Q: What does ML-r²SCAN give for Nb5Sn28PdRh7Au18 in R-3m?
A: The bulk modulus is 108 GPa.